Machine-learning estimates, not calculations

ML-estimated r2SCAN+rVV10 predicts that a bcc W (110)/rutile RuO₂ (100) junction has a work of separation W_sep of 4.91 J m-2.
ML-estimated r2SCAN+rVV10 predicts that a fcc Pd (100)/cubic Co₂MnSi (110) junction has a work of separation W_sep of 4.43 J m-2.
ML-estimated r2SCAN+rVV10 predicts that an orthorhombic Ag₃Sn (001)/orthorhombic CaTi₂O₄ (001) junction has a work of separation W_sep of 1.53 J m-2.
ML-estimated r2SCAN+rVV10 gives an anti-ThCr2Si2-type La₂BiO₂ (101)/fcc Al (100) junction a work of separation W_sep of 1.21 J m-2.